Approximate values from a learned model for materials that may not exist.

TiSi2N4 in No. 186; ML-r2SCAN; predicted band gap: 1.1 eV
C16H17ClO2Sn in No. 9; ML-r2SCAN+rVV10; predicted band gap: 3.6 eV
Ta26CuC27 in Fm-3m; ML-r2SCAN; predicted band gap: 0.0 eV
Tl10Os2Rh3 in C2221; ML-r2SCAN; predicted band gap: 0.0 eV
Dy2Ni3Zn5 in No. 72; ML-r2SCAN (remark: 4f levels left out); predicted band gap: 0.0 eV
TiPd3Au2 in No. 164; ML-r2SCAN; predicted band gap: 0.0 eV
Mn5CrO6 in No. 131; ML-r2SCAN; predicted band gap: 0.5 eV
YNiBe2 in R-3m; ML-r2SCAN; predicted band gap: 0.0 eV